Surrogate-model predictions for possibly hypothetical materials (not simulated directly).

ML-HSE06 hybrid DFT run on a-Sb23Te77 (at.%) (remark: a learned potential made the glass) finished: predicted energy gap excluding band tails = 1.1 eV
ML-r2SCAN meta-GGA run on a-(SiO2)0.701(La2O3)0.188(Al2O3)0.11 (remark: a learned potential made the glass) finished: predicted band gap Eg including band-tail states = 4.5 eV
ML-HSE06 hybrid DFT run on a-Ge6Se94 (at.%) (remark: a learned potential made the glass) finished: predicted energy gap excluding band tails = 2.3 eV
ML-r2SCAN meta-GGA run on amorphous Si43Al28Y26Ti3 oxynitride with 30% N (remark: a learned potential made the glass) finished: predicted band gap Eg including band-tail states = 3.0 eV
ML-r2SCAN meta-GGA run on a-Si0.77La0.23O1.641N0.162 (remark: a learned potential made the glass) finished: predicted band gap Eg including band-tail states = 3.8 eV
ML-r2SCAN meta-GGA run on amorphous Si78Sr12Al10 oxide (remark: a learned potential made the glass) finished: predicted band gap Eg including band-tail states = 4.5 eV
ML-HSE06 hybrid DFT run on a-(GeO2)0.817(Al2O3)0.183 (remark: a learned potential made the glass) finished: predicted band gap Eg including band-tail states = 4.7 eV
ML-HSE06 hybrid DFT run on a-Ge21Si13Te47Se19 (at.%) (remark: a learned potential made the glass) finished: predicted energy gap excluding band tails = 1.6 eV
ML-r2SCAN meta-GGA run on a-(SrO)0.62(MgO)0.26(TiO2)0.07(SiO2)0.05 (remark: a learned potential made the glass) finished: predicted band gap Eg including band-tail states = 3.3 eV
ML-HSE06 hybrid DFT run on amorphous Si58Sr23Ti10Ta9 oxide (remark: a learned potential made the glass) finished: predicted band gap Eg including band-tail states = 4.7 eV
ML-r2SCAN+D3 run on a-Ge30Si14As25Te25Se6 (at.%) (remark: a learned potential made the glass) finished: predicted energy gap excluding band tails = 1.2 eV
ML-HSE06 hybrid DFT run on a-Al0.51Si0.49O1.335N0.273 (remark: a learned potential made the glass) finished: predicted band gap Eg including band-tail states = 4.7 eV
ML-r2SCAN+D3 run on a-As15Sb10Te15Se60 (at.%) (remark: a learned potential made the glass) finished: predicted energy gap excluding band tails = 1.2 eV
ML-r2SCAN+D3 run on a-Ge25As21S54 (at.%) (remark: a learned potential made the glass) finished: predicted energy gap excluding band tails = 2.0 eV
ML-HSE06 hybrid DFT run on a-(Ga2O3)0.455(La2O3)0.198(SrO)0.347 (remark: a learned potential made the glass) finished: predicted band gap Eg including band-tail states = 4.6 eV
ML-r2SCAN+D3 run on a-Ge5As26Te23Se46 (at.%) (remark: a learned potential made the glass) finished: predicted energy gap excluding band tails = 1.4 eV
ML-r2SCAN+D3 run on a-Si11As34Te37Se18 (at.%) (remark: a learned potential made the glass) finished: predicted energy gap excluding band tails = 1.3 eV
ML-HSE06 hybrid DFT run on a-Ge13Si9Te14Se64 (at.%) (remark: a learned potential made the glass) finished: predicted energy gap excluding band tails = 2.1 eV
ML-r2SCAN meta-GGA run on a-Ga0.94Ti0.06O1.418N0.075 (remark: a learned potential made the glass) finished: predicted band gap Eg including band-tail states = 2.9 eV
ML-HSE06 hybrid DFT run on SiTiAlON glass (19.2 at.% Si, 12.2 at.% Ti, 5.5 at.% Al, 46.6 at.% O and 16.4 at.% N) (remark: a learned potential made the glass) finished: predicted band gap Eg including band-tail states = 3.1 eV
ML-HSE06 hybrid DFT run on a-Si19Te19Se62 (at.%) (remark: a learned potential made the glass) finished: predicted energy gap excluding band tails = 2.1 eV
ML-HSE06 hybrid DFT run on amorphous Ge44Sb5Te42Se9 (remark: a learned potential made the glass) finished: predicted energy gap excluding band tails = 1.3 eV
ML-r2SCAN+D3 run on amorphous Ga38Te62 (remark: a learned potential made the glass) finished: predicted energy gap excluding band tails = 1.3 eV
ML-HSE06 hybrid DFT run on a-Ge6As55Se39 (at.%) (remark: a learned potential made the glass) finished: predicted energy gap excluding band tails = 2.0 eV
ML-HSE06 hybrid DFT run on amorphous Ti49La42Si9 oxide (remark: a learned potential made the glass) finished: predicted band gap Eg including band-tail states = 4.6 eV
ML-HSE06 hybrid DFT run on a-Sb7Te93 (at.%) (remark: a learned potential made the glass) finished: predicted energy gap excluding band tails = 1.1 eV
ML-HSE06 hybrid DFT run on amorphous Si78La22 oxynitride with 28% N (remark: a learned potential made the glass) finished: predicted band gap Eg including band-tail states = 4.5 eV
ML-r2SCAN+D3 run on amorphous Ge10Te90 (remark: a learned potential made the glass) finished: predicted energy gap excluding band tails = 0.9 eV
ML-r2SCAN meta-GGA run on a-Si0.64Ta0.36O1.159N0.681 (remark: a learned potential made the glass) finished: predicted band gap Eg including band-tail states = 2.4 eV
ML-r2SCAN meta-GGA run on a-(Ta2O5)0.81(Al2O3)0.16(Y2O3)0.03 (remark: a learned potential made the glass) finished: predicted band gap Eg including band-tail states = 3.6 eV
ML-HSE06 hybrid DFT run on a-Si23Sb37Te8Se32 (at.%) (remark: a learned potential made the glass) finished: predicted energy gap excluding band tails = 1.6 eV
ML-HSE06 hybrid DFT run on a-La0.6Si0.33Mg0.07O1.31N0.213 (remark: a learned potential made the glass) finished: predicted band gap Eg including band-tail states = 4.4 eV